Machine-learning estimates, not calculations

According to ML-estimated HSE06, the (Si_Al–Cd_Al) defect complex in α-Al2O3 has an association energy for Fermi energy at the valence band edge (isolated defects minus complex) of -0.13 eV.